Rough figures, taken from calculations and perturbed at random

Task: estimate the approximate HSE06 hybrid DFT result for an interstitial Cu atom neighboring a Mg dopant on a Hf site in baddeleyite-type hafnia.
Answer: acceptor ionization energy (0/−) 3.66 eV